Surrogate-model predictions

Calculations on the F-Li pair (F_N–Li_B) in cubic BN (No. 216) with ML-predicted HSE06 (remark: shallow levels aren't counted) yield an E(0/−1) - E_VBM of 4.51 eV.
Calculations on Ba on Zr's site next to Re on Zr's site in monoclinic ZrO2 (P21/c) with ML-HSE06 (remark: shallow levels aren't counted) yield an E(0/−1) - E_VBM of 3.21 eV.
With ML-estimated HSE06, we obtain for Mn on Ga's site next to S on N's site in wurtzite GaN (P63mc) (remark: shallow levels aren't counted) an E(+1/0) - E_VBM of 1.22 eV.
With estimated HSE06, we obtain for the Ge-vacancy pair (Ge_W–Vac_S) in 2H-WS2 (No. 194) a pairing energy for Ge_W^× + Vac_S^× -> (Ge_W-Vac_S)^× (energy released on pairing) of 0.58 eV.
Calculations on Te interstitial migration in diamond-cubic C (net charge 0) with estimated HSE06 yield a migration barrier of 5.92 eV.
Calculations on Ni interstitial migration in anatase TiO2 (net charge 0) with ML-estimated HSE06 yield a migration barrier of 0.6 eV.
With ML-estimated r²SCAN, we obtain for vacancy-assisted diffusion of substitutional Nb on Ga sites in β-Ga2O3 (singly negative) a migration barrier of 2.62 eV.
Calculations on the Ca-Ge pair (Ca_Cu–Ge_Cu) in cubic Cu2O (No. 224) with estimated HSE06 yield a pairing energy for E_F at the VBM (energy released on pairing) of -0.25 eV.